A fitted model's guesses for possibly hypothetical materials (not first-principles results)

compound, symmetry, theory, result
Rb2Se, Fm-3m, ML-hybrid DFT (HSE06), birefringence 0.000
tetragonal barium magnesium scandium germanide (BaMgScGe₂), I4̄m2, ML-DFT (r2SCAN), universal anisotropy index 0.258